Predictions of a model fitted to DFT for known or invented materials (not calculations)

Calculations on the (100) surface of Ge2AsN3 (Cmc21) with ML-r2SCAN meta-GGA yield an ionization potential of 5.88 eV.

Calculations on Na8SnP4 (Fd-3m, #227) with ML-r2SCAN+rVV10 yield a shear modulus of 16.3 GPa.